These notes report only estimates from a machine-learned model of what the named methods would give, not calculations or measurements. Some random noise has been added.

In the case of a layer of TiN(001) on a substrate of LaPO<sub>4</sub>(010) with 4.6 F atoms per square nanometre sandwiched between them (remark: not checked against measurements), the relaxed film-substrate work of separation from estimated DFT (r2SCAN) is 0.5 J/m2.
Using estimated hybrid DFT (HSE06), we find that the binding energy (neutral pair from neutral constituents, positive means attraction) for the Ni-W pair (Ni(i)–W(Ge)) in zinc blende SiGe (F-43m, chemically ordered alloy) is 2.5 eV.
System: an extra C atom between lattice sites at the interface of PtSi (MnP type) on Ge(111) (remark: an idealized interface); functional: estimated DFT (r2SCAN); segregation energy (negative when the best interface site is more stable than a site inside the semiconductor): -1.5 eV.
Question: For Cd(Ge)–Cu(i) in zinc-blende Si0.5Ge0.5 (F-43m, cubic, an ordered alloy), what is the binding energy (positive if they attract) (between neutral defects) in estimated hybrid DFT (HSE06)? Answer: 1.5 eV.
Question: For Ni(111) deposited over 1.4e15 O atoms per square centimetre on N-ended Ta<sub>2</sub>N(-12-11) (remark: not checked against measurements), what is the separation energy per unit area (after relaxation, impurity kept on the side that minimizes the energy) in estimated DFT (r2SCAN)? Answer: 0.54 J/m2.
The estimated DFT (r2SCAN) number for the relaxed work of separation (impurity left on the energetically preferred surface) of a layer of Ni(001) on a substrate of tetragonal zirconia-type ZrO<sub>2</sub>(101) with C at a dose of 1.2e15 cm^-2 sandwiched between them (remark: not checked against measurements) is 0.03 J/m2.
Going by estimated DFT (r2SCAN), the segregation energy (best interface site versus semiconductor bulk, negative values favour pile-up) for the F_i defect at the interface between Ni<sub>2</sub>P (relaxed from COD 1537576) and Ge(111) (remark: an idealized interface) should be about -1.2 eV.
Turning to the Re/Ge(110) interface with an interstitial H atom (remark: an idealized interface), the estimated DFT (r2SCAN) segregation energy (dopant energy at the best interface site minus that inside the semiconductor) amounts to about -1.3 eV.
In this work, the binding energy E_b for neutral pair from neutral constituents (positive if bound) for a defect pair of substitutional Cl and substitutional Sc (Cl_C–Sc_C) in cubic diamond (C) at the estimated hybrid DFT (HSE06) level is 7.0 eV.
Checked the estimated DFT (r2SCAN) segregation energy (dopant energy at the best interface site minus that inside the semiconductor) for an extra C atom between lattice sites at the buried interface of TiB-covered Si(110) (remark: an idealized interface) and got -3.32 eV.
The estimated DFT (r2SCAN) data give the segregation energy (dopant energy at the best interface site minus that inside the semiconductor) for a single Ag interstitial sitting between the Rh film and the Ge(110) surface (remark: an idealized interface) as -2.1 eV.
The estimated r2SCAN+rVV10 result for the film-substrate work of separation (including relaxation, with the impurity remaining on the surface where it is more stable) of the Ga(010)/VN(110) stack with 5.9 atoms of Si per square nanometre between the layers (remark: this method has passed no lab check, and failed one on pairs that react) is about 2.12 J/m2.
What does estimated hybrid DFT (HSE06) give for the complex binding energy (energy released on pairing) for neutral defects of a defect pair of tantalum incorporated on the silicon sublattice and hafnium incorporated on the germanium sublattice in zinc-blende Si$_{0.5}$Ge$_{0.5}$ (F$\bar{4}$3m, no. 216, ordered alloy structure)? 2.3 eV.
Estimated hybrid DFT (HSE06) puts the Eb (positive means attraction) for neutral pair from neutral constituents for an interstitial B atom adjacent to a Zn vacancy in ZnTe (F-43m) at 4.11 eV.
The entry for a complex of bismuth at the aluminum position and yttrium at the aluminum position in theta-aluminum oxide records the estimated hybrid DFT (HSE06) binding energy Eb (energy cost of separating the pair) for neutral pair from neutral constituents as about 0.5 eV.
Estimated relaxed interfacial work of separation for the Au(111)/KCl(001) interface after the addition of 6.0e14 Cl atoms per square centimetre (remark: this method failed a lab check: a work of adhesion's change between two substrates) (estimated r2SCAN+rVV10): 0.2 J/m2.
Note on an overlayer of Ni(001) on O-ended PtCoO<sub>2</sub>(0001) with Mg at a dose of 8.3e14 cm^-2 at the buried interface (remark: this method has passed no lab check, and failed one on pairs that react): relaxed work of separation (cost per unit area of detaching the film, with the impurity on the more favourable face) with estimated r2SCAN+rVV10 is 4.3 J/m2.
For Nb(110) on baddeleyite-type HfO<sub>2</sub>(-111) with 1/4 ML of B where the two meet (remark: this method failed a lab check: a work of adhesion's change between two substrates), estimated r2SCAN+rVV10 gives the work of separation (relaxed separated slabs minus the joined interface, per unit area, with the impurity on its preferred side) as 1.8 J/m2.
